monolayer PtS$_{2}$/NbS$_{2}$ interface by ML-r²SCAN+rVV10 with HSE06 band edges (remark: this method failed a lab check) -> electron barrier 1.8 eV